SnOF2 (P2_1) / ML-r2SCAN+rVV10 / single-crystal elastic constant C44: 48.6 GPa